The numbers that follow are not calculations or measurements: all are machine-learned estimates of what the specified method would give. Some random noise has been added.

For reference, the surrogate DFT (r2SCAN) film-substrate work of separation (including relaxation, with the impurity remaining on the surface where it is more stable) for Sr(111) on TaN-ended Ta2N(-12-11) with 9.8 atoms/nm² of fluorine trapped beneath the film (remark: not checked against measurements) is about 1.2 J/m2.
For Ta(110) on Ti5Si3(10-10) with 9.2 atoms/nm² of oxygen trapped beneath the film (remark: this method has passed no lab check, and failed one on pairs that react), we find the surrogate r²SCAN+rVV10 relaxed separation work to be about 2.80 J/m2.
For the RuAl(110)/W2C(101) boundary decorated with hydrogen at 3.5 atoms per nm² (remark: this method has passed no lab check, and failed one on pairs that react), the work of separation expected from surrogate r²SCAN+rVV10 is 3.68 J/m2.
For TiAl(101)/PtCoO2(01-12) with hydrogen at a dose of 1.2e15 cm^-2 between film and substrate (remark: this method has passed no lab check, and failed one on pairs that react), the relaxed work of separation expected from surrogate r²SCAN+rVV10 is 2.0 J/m2.
The surrogate DFT (r2SCAN) result for the relaxed film-substrate work of separation of Cu(001) on V2C(111) with 11.2 fluorine atoms per square nanometre between them (remark: not checked against measurements) is 0.26 J/m2.
Question: For an interface holding zirconium at 2.50 monolayer coverage between K(110) and N-ended Ta2N(0001) (remark: not checked against measurements), what is the work of separation (relaxed separated slabs minus the joined interface, per unit area, with the impurity on its preferred side) in surrogate DFT (r2SCAN)? Answer: about 0.8 J/m2.
The value we adopt for the surrogate r²SCAN+rVV10 interfacial work of separation (both surfaces relaxed, impurity retained by the one that binds it more strongly) of the Ta(110)/C54-type TiSi2(010) stack with 0.81 ML of oxygen between the layers (remark: this method has passed no lab check, and failed one on pairs that react) is 1.71 J/m2.
If surrogate DFT (r2SCAN) is used for CaZrO3(001) covered first with a sheet density of 7.6e14 silicon atoms per cm² and then with W(110) (remark: not checked against measurements), the resulting impurity-modified work of separation is 1.3 J/m2.
Entry for the Sn(100)/HfC(001) interface with 3.7e14 atoms/cm² of nitrogen (remark: this method has passed no lab check, and failed one on pairs that react): surrogate r²SCAN+rVV10 interfacial work of separation (both surfaces relaxed, impurity retained by the one that binds it more strongly) = 1.0 J/m2.
Method: surrogate r²SCAN+rVV10; property: work of separation after relaxation; structure: Ba(110) on TiC(110) with hydrogen at a dose of 5.7e14 cm^-2 trapped beneath the film (remark: this method has passed no lab check, and failed one on pairs that react); value: 2.0 J/m2.
Surrogate DFT (r2SCAN) | the Au(001)/Ru-ended RuSi(111) interface after the addition of sulfur impurities at 6.0e14 cm⁻² (remark: not checked against measurements) | interfacial work of separation (both surfaces relaxed, impurity retained by the one that binds it more strongly) | 0.3 J/m2
The surrogate DFT (r2SCAN) number for the impurity-modified work of separation of Pd2Si(10-11) covered first with chlorine at an areal density of 5.9 nm^-2 and then with W(110) (remark: not checked against measurements) is 0.3 J/m2.
The surrogate r²SCAN+rVV10 number for the relaxed work of separation (cost per unit area of detaching the film, with the impurity on the more favourable face) of W(110) bonded to LaScO3(100) with 0.92 ML of chlorine in between (remark: this method failed a lab check: a work of adhesion's change between two substrates) is 0.72 J/m2.
In the surrogate r²SCAN+rVV10 description of TiAl(101)/TaN-ended Ta2N(11-21) with oxygen at 0.38 monolayer coverage between film and substrate (remark: this method has passed no lab check, and failed one on pairs that react), the work of separation after relaxation is about 2.43 J/m2.
If surrogate DFT (r2SCAN) is used for a layer of Cu(111) on a substrate of LiF(110) with silicon at an areal density of 13.4 nm^-2 sandwiched between them (remark: not checked against measurements), the resulting relaxed work of separation is 0.4 J/m2.
